# Surrogate-model predictions for real and hypothetical materials

ML-r2SCAN predicts that Eu1 In4 La1 Zr2 (space group R-3m, no. 166) has a plasma frequency along the direction where it is lowest of 2.43 eV. ML-r2SCAN gives Au2 Co3 La3 Mg13 V3 (space group I4/m, no. 87) a plasma frequency along the direction where it is lowest of 1.45 eV. ML-r2SCAN gives Co3 Cu2 Ge3 Ir2 Pr3 (space group I4mm, no. 107) a plasma frequency along the direction where it is lowest of 1.93 eV. ML-r2SCAN predicts that Cu1 Ir1 Pd14 (space group Amm2, no. 38) has a plasma frequency along the direction where it is lowest of 3.77 eV. ML-r2SCAN predicts that Fe1 Ni1 V2 (space group P4/mmm, no. 123) has a plasma frequency along the direction where it is lowest of 4.54 eV. ML-r2SCAN gives Au8 Sc1 Sn3 (space group R3m, no. 160) a plasma frequency along the direction where it is lowest of 3.51 eV. ML-r2SCAN gives Au1 Ga5 Zr1 (space group P4/mmm, no. 123) a plasma frequency along the direction where it is lowest of 4.64 eV. ML-r2SCAN gives Cr1 Pd10 Pt2 Si4 Sr6 (space group R-3m, no. 166) a plasma frequency along the direction where it is lowest of 1.60 eV. ML-r2SCAN gives Ba1 In4 Zn1 (space group P42/mnm, no. 136) a plasma frequency along the direction where it is lowest of 3.67 eV. ML-r2SCAN predicts that MoAl4Pt3 (space group Fdd2) has a plasma frequency along the direction where it is lowest of 2.66 eV. ML-r2SCAN gives Lu7 Sn1 Zn2 (space group I4/mmm, no. 139) a plasma frequency along the direction where it is lowest of 1.56 eV. ML-r2SCAN+rVV10 predicts that Ti2InGa3Bi2Te8 (space group Cmm2) has a plasma frequency along the direction where it is lowest of 0.35 eV. ML-r2SCAN gives Au2 Ir3 Ti1 (space group Cmmm, no. 65) a plasma frequency along the direction where it is lowest of 3.54 eV. ML-r2SCAN predicts that Ga3 Pt2 Sr4 (space group C2/m, no. 12) has a plasma frequency along the direction where it is lowest of 2.25 eV. ML-r2SCAN gives In2 Mg1 Pd1 Sn2 (space group Ibam, no. 72) a plasma frequency along the direction where it is lowest of 4.20 eV. ML-r2SCAN+rVV10 gives Ba2 Bi3 In1 Pd4 (space group R3m, no. 160) a plasma frequency along the direction where it is lowest of 2.28 eV.